crystal & symmetry & theory & η$_{max}$ of an ideal 0.5 μm thick solar cell (direct transitions only) [%] \\
\hline
RbPCl6 & F-43m & ML-r2SCAN+rVV10 shifted to the HSE06 gap & 3.5 \\